Output of a DFT surrogate for known or invented materials (not first-principles results).

compound	symmetry	case	theory	remark	result
amorphous Ba68Ta25Al4W3 oxide	-	-	ML-r2SCAN with HSE06's shift	a learned potential made the glass; this method failed a lab check	predicted E$_{Tauc}$ 4.74 eV
a-Bi–Si–Sr–O–N (27.6 at.% Bi, 14.5 at.% Si, 3.2 at.% Sr, 17.5 at.% O and 37.3 at.% N)	-	-	ML-r2SCAN+rVV10	a learned potential made the glass	formation energy -1.04 eV per atom
amorphous Pd68Hf32 oxide	-	-	ML-r2SCAN+rVV10	a learned potential made the glass	elastic modulus 94 GPa
triclinic NaCuBRhS$_{4}$	P$\bar{1}$	(100) facet	ML-r²SCAN	-	surface formation energy 0.34 J m-2
tetragonal LiTaSF$_{4}$	P4/nmm	-	ML-r²SCAN	-	predicted E$_{g}$ 3.23 eV
Ga5Al3F22	P1	-	ML-r2SCAN+rVV10	-	predicted E$_{g}$ 4.80 eV
beryllium sulfide (110) [F$\bar{4}$3m] deposited on tin dioxide (100) [P4$_{2}$/mnm]	-	-	ML-r2SCAN+rVV10	this method failed a lab check	separation work 0.89 J m-2
Li4MgGe4Te7As8	P1	-	ML-r²SCAN	-	formation enthalpy -0.35 eV per atom
a-Hf–Nb–O (28.4 at.% Hf, 4.2 at.% Nb and 67.4 at.% O)	-	-	ML-r2SCAN+rVV10	a learned potential made the glass	elastic modulus 142 GPa
amorphous Hf77Ga23	-	-	ML-r²SCAN	a learned potential made the glass; the modulus is about 15% above a fully relaxed glass's	elastic modulus 102 GPa
GaAs0.6875Sb0.3125/AlAs on InP(001)	-	-	ML-HSE06 with spin–orbit coupling	this method failed a lab check	VBM of GaAs$_{0.6875}$Sb$_{0.3125}$ relative to AlAs 0.77 eV
tetragonal MgSrSi$_{2}$P$_{4}$	I$\bar{4}$	germanium-for-phosphorus substitution, in the growth that favours it most	ML-r2SCAN with HSE06 band edges	further charges may be stable	defect formation energy E^f for a mid-gap Fermi level 1.31 eV
a-In–Sn–Ge–O (24.3 at.% In, 12 at.% Sn, 1.1 at.% Ge and 62.6 at.% O)	-	-	ML-r²SCAN	a learned potential made the glass	static dielectric constant ε$_{0}$ 15.6
a-Ba–Al–O–N (30.4 at.% Ba, 18.6 at.% Al, 36.2 at.% O and 14.8 at.% N)	-	-	ML-r2SCAN+rVV10	a learned potential made the glass	ρ 4.88 g/cm³
crystalline IrPt on amorphous HfO2 with 7 O/nm² between them	-	-	ML-r²SCAN	a learned potential made the glass	unrelaxed work of adhesion 1.77 J m-2
TaTi metallic glass	-	-	ML-r²SCAN	a learned potential made the glass	ρ 10.66 g/cm³
double-layer HfTe$_{2}$I$_{2}$	-	-	ML-r2SCAN+rVV10	this method failed a lab check	interfacial work of separation 0.236 J m-2
tetragonal Rb$_{2}$VO(P$_{2}$O$_{7}$)	P4bm	-	ML-r2SCAN+U	without LO-TO splitting	top zone-centre optical mode 1239 cm^-1
monoclinic Ba$_{2}$Ag$_{2}$Te$_{2}$S	C2/m	-	ML-HSE06	-	high-frequency dielectric constant ε$_{∞}$ 6.68
a-GeAsTe (atomic ratio Ge:As:Te = 26:47:27)	-	-	ML-r²SCAN	a learned potential made the glass	static dielectric constant ε$_{0}$ 20.7
triclinic Sn$_{10}$Ge$_{6}$Te$_{3}$S$_{15}$	P$\bar{1}$	-	ML-HSEsol	without LO-TO splitting	top zone-centre optical mode 343 cm^-1
orthorhombic AgAlTeSe	I2$_{1}$2$_{1}$2$_{1}$	germanium-for-tellurium substitution, in the growth that favours it most	ML-r2SCAN+rVV10 with HSE06 band edges	further charges may be stable	defect formation energy E^f for a mid-gap Fermi level 1.87 eV
Cd5Te4Se	R3m	-	ML-G0W0 with spin-orbit coupling	-	predicted E$_{g}$ 1.24 eV
triclinic C$_{7}$H$_{11}$Cl$_{3}$O	P$\bar{1}$	-	ML-r2SCAN+rVV10	-	formation enthalpy -0.27 eV per atom